Estimates for ideal, clean interfaces

ZrN (100) with a Hf<sub>2</sub>S (10-12) overlayer was studied in ML-estimated r2SCAN+rVV10, where its work of separation equals 3.11 J/m².
Within ML-estimated r2SCAN+rVV10, PdCoO<sub>2</sub> (01-12) with a Zr<sub>2</sub>Ni (110) overlayer is found to have a work of separation of 4.42 J/m².